These calculated values have been blurred a little, so none is exact

With approximate HSE, we obtain for N on O's site next to a vacancy of O in monoclinic HfO2 (space group P21/c) a binding energy (positive if they attract) (N_O(-1) + v_O(+1) → N_O–v_O(0)) of 0.08 eV.
With approximate HSE, we obtain for Ge on Al's site next to Zn on Al's site in wurtzite AlN (space group P63mc) a binding energy (positive if they attract) (Ge_Al(+1) + Zn_Al(0) → Ge_Al–Zn_Al(+1)) of 0.09 eV.
Calculations on the Cl–Mg complex (Cl_C–Mg_Si) in 4H-SiC with approximate HSE yield a binding energy (positive if they attract) (Cl_C(+3) + Mg_Si(-2) → Cl_C–Mg_Si(+1)) of 3.43 eV.
Calculations on Au on Si's site next to Bi on Si's site in diamond cubic Si (space group Fd-3m) with approximate HSE yield a binding energy (positive if they attract) (between neutral defects) of 0.51 eV.
Calculations on the C–La complex (C_O–La_Zr) in HfZrO₄ (space group Pc) (ordered alloy) with approximate HSE (remark: the host may rearrange around C_O–La_Zr(+3); the host may rearrange around C_O(+4)) yield a binding energy (positive if they attract) (C_O(+4) + La_Zr(-1) → C_O–La_Zr(+3)) of 0.93 eV.
With approximate HSE, we obtain for the Hf–vacancy complex (Hf_Al–V_Al) in θ-Al₂O₃ a binding energy (positive if they attract) (between neutral defects) of 4.81 eV.